Typical ML-estimated heat of formation of RuZn2: -0.17 eV per atom
For comparison, Nb0.9Ta0.1C0.964 has an ML-estimated shear modulus of 200 GPa.
The ML-estimated formation enthalpy of BiCd is -0.01 eV/atom (room temperature).
Using N2H8SSi4? Its ML-estimated formation enthalpy is -0.26 eV atom⁻¹.
RT ML-estimated thermal conductivity κ of CoNd0.02O3Pr0.98: 0.033 W/(cm K)
The ML-estimated hardness of Ho0.6Tb0.4 is 0.75 GPa.
HoAlPt4 (P6/mmm, no. 191) has an ML-estimated cell parameter a of approximately 6.274 angstroms.
Summary
Na3WBr0.75Cl0.25O4
ML-estimated band gap: 5.60 electronvolts
In what follows, the ML-estimated band gap of AgZn2PS4 [I-42m, no. 121] is taken as 2.99 electron volts.
Al2Se possesses an ML-estimated enthalpy of formation from the elements of -0.48 eV/atom.
The ML-estimated mean atomic volume of RbMgBTe3 is usually quoted as 36.0 Å³.
Ti3Nb3Al3Fe4O24 features an ML-estimated ε_0 of 22.9.
For comparison, InAs0.21Sb0.79 (F-43m, no. 216) has an ML-estimated m_e* of 0.015 m₀.
So the ML-estimated fundamental band gap of Tl2S3 is 0.69 eV.
RT ML-estimated band gap of Ga1.8Al0.2S3: 3.18 eV
The reference value for the ML-estimated band gap of K2As2PdSe6 is 1.3 eV.